Machine-learning estimates, not calculations

Formula	Theory	Remark	W_sep [J m⁻²]
potassium magnesium hydride (110) deposited on zinc selenide (110)	ML-predicted r2SCAN+rVV10	-	1
copper dialuminide (101) deposited on Hf₃Si₂(111)	ML-predicted r2SCAN+rVV10	-	3.2
hafnium monosilicide (001) deposited on thulium(0001)	ML-predicted r2SCAN+rVV10	-	2.9
ScAlN₂(010) [wurtzite (10-10)] deposited on KPrO₂(101̄4)	ML-predicted r2SCAN+rVV10	-	1.1
tin(IV) fluoride (001) deposited on bismuth oxyselenide (103)	ML-predicted r2SCAN+rVV10	-	0.4
lanthanum oxyorthosilicate (100) deposited on strontium hydride (100)	ML-predicted r2SCAN+rVV10	-	1
CaGeN₂(110) deposited on Ta₃I₇(001)	ML-predicted r2SCAN+rVV10	-	0.3
ThIr₅(112̄1) deposited on indium fluoride (0001)	ML-predicted r2SCAN+rVV10	this method failed a lab check: work of separation	1.7
zinc telluride (110) deposited on ScNiBi(100)	ML-predicted r2SCAN+rVV10	-	0.9
P21/c MoO2(100) on P-3m1 SrMg2As2(0001)	ML-predicted r2SCAN+rVV10	this method failed a lab check: work of separation	1.4
Cc Cu2SiSe3(010) on Pm-3m SrTiO3(110)	ML-predicted r2SCAN+rVV10	-	1.3
dicobalt boride (110) deposited on copper(100)	ML-predicted r2SCAN+rVV10	-	3.6
ZrRu(111) deposited on Sc₅Si₃(0001)	ML-predicted r2SCAN+rVV10	-	4.5
Ti₅Te₄(100) deposited on Sr₂GeSe₄(100)	ML-predicted r2SCAN+rVV10	this method failed a lab check: work of separation	0.5
Li₂CeP₂(0001) deposited on arsenic telluride (001)	ML-predicted r2SCAN+rVV10	-	0.5
CsCuO(100) deposited on AgYTe₂(001)	ML-predicted r2SCAN+rVV10	-	0.6
thulium oxysulfide (0001) deposited on cesium tellurium bromide (111)	ML-predicted r2SCAN+rVV10	-	0.3
Pm-3n V3Si(110) on Fd-3m ScNi2(100)	ML-predicted r2SCAN+rVV10	-	4.6
nickel monosilicide (001) deposited on iron(110)	ML-predicted r2SCAN+rVV10	-	3.7
zirconium monotelluride (101̄1) deposited on AsS₂(100)	ML-predicted r2SCAN+rVV10	this method failed a lab check: work of separation	2.3
Fm-3m SrCl2(111) on P-3m1 SrMg2Sb2(0001)	ML-predicted r2SCAN+rVV10	-	0.6
Cu₃Al(021) deposited on chromium(100)	ML-predicted r2SCAN+rVV10	-	2.8
MnIr(110) deposited on LiAlSi(100)	ML-predicted r2SCAN+rVV10	this method failed a lab check: work of separation	3.4
tetragonal yttrium disilicide (103) deposited on scandium arsenide (100)	ML-predicted r2SCAN+rVV10	-	0.9